A fitted model's guesses for real and hypothetical materials (not simulated directly)

[ML-r2SCAN+rVV10] monoclinic Sr₂Cr₉Cd₃S₂₂ (No. 15), (101̄)-oriented surface: surface energy per unit area = 0.62 J/m^2
[ML-r2SCAN+U] HfTi2O5 (C2/c): effective mass of a hole (m*h) = 8.7 mₑ
[ML-DFT-r2SCAN] tetragonal La₅Pd₂Ge (No. 121): room-temperature resistivity = 313 uOhm cm
[ML-r2SCAN+rVV10 with HSE06 band edges] R-3c IrF3(01-12) on C2/m SrBi2O4(100): valence band lineup (IrF₃ measured from SrBi₂O₄) = 0.23 eV
[ML-DFT-r2SCAN] trigonal Sc₆IrPdPt₄ (No. 164): intraband plasma frequency = 5.53 eV
[ML-r2SCAN+rVV10] monoclinic Li₂Y₂UTe₆ (No. 12): effective mass of a hole (m*h) = 3.3 mₑ
[ML-HSE06 + SOC] interface of GaAsSb (81.25% Sb) with InGaP (93.75% In) on InP(001) (remark: this method failed a lab check): conduction band lineup (In₀.₉₃₇₅Ga₀.₀₆₂₅P measured from GaAs₀.₁₈₇₅Sb₀.₈₁₂₅) = -0.38 eV
[ML-r2SCAN+rVV10 with HSE06 band edges] SrTiN₂ (001)/SiGe (110) heterostructure, coincidence cell 2: valence band lineup (SrTiN₂ measured from SiGe) = -0.21 eV
[ML-r2SCAN+rVV10] orthorhombic Na₂Li₂Mn₃Al₂Te₈ (No. 33): bulk modulus B = 28.9 GPa
[ML-HSE06 + SOC] interface of InAlP (18.75% In) with Al₀.₅Ga₀.₅As₀.₆₂₅P₀.₃₇₅ on In₀.₄₃₂Ga₀.₅₆₈As(110) (remark: this method failed a lab check): valence band lineup (In₀.₁₈₇₅Al₀.₈₁₂₅P measured from Al₀.₅Ga₀.₅As₀.₆₂₅P₀.₃₇₅) = -0.42 eV
[ML-r2SCAN+rVV10] amorphous Zr₂₂.₂Hf₆.₈In₅.₁O₆₅.₈ (remark: a learned potential made the glass): formation energy relative to the pure elements = -3.44 eV/atom
[ML-r2SCAN with HSE06 band edges] interface between IrSn₂ and Ge (111) (remark: this method failed a lab check): n-SBH = 0.70 eV